Machine-learning estimates, not calculations

compound; case; method; remark; transition level for +3/+2 relative to the VBM [eV]
monoclinic HfO2; complex of F on the O site and a C interstitial; ML-predicted HSE06; shallow levels aren't counted; 2.6